Surrogate-model predictions

ML-r²SCAN run on Zr5Sr (P4/mmm) finished: elastic constant C12 = 25 GPa
ML-r²SCAN run on Y2Ni3Ir (R-3m) finished: elastic constant C12 = 117 GPa
ML-r²SCAN run on YTaSnC (P63mc) finished: elastic constant C12 = 73 GPa
ML-r²SCAN run on Sr2InSn3 (Cm) finished: elastic constant C12 = 31 GPa